| Crystal | Symmetry | Case | Functional | Remark | Result |
|---|---|---|---|---|---|
| film of ZrCoBi(110) on trigonal La2O3(0001) | - | - | ML-r2SCAN+rVV10 with HSE06 band edges | - | VBO (film − the substrate) 3.08 eV |
| triclinic N14H12O2 | P-1, no. 2 | - | ML-hybrid DFT (HSE06) | - | predicted band gap 4.84 eV |
| monolayer SnSe2/NiAl(110) interface | - | - | ML-r2SCAN+rVV10 with HSE06 band edges | this method failed a lab check | n-type barrier height 0.36 eV |
| tetragonal AgAl3P2Se2 | P-4m2, no. 115 | P(Al) center | ML-r2SCAN with HSE06 band edges | further charges may be stable | (0/+1) charge transition level above the VBM 0.97 eV |